Values estimated by a neural network for known or invented materials:

Task: estimate the ML-DFT (r2SCAN) result for SmAgSiO4 in P4/nmm.
Answer: εs 12.9

Q: What does ML-DFT (r2SCAN) give for Mg2GeSiN4 in Pc?
A: The εs is 8.4.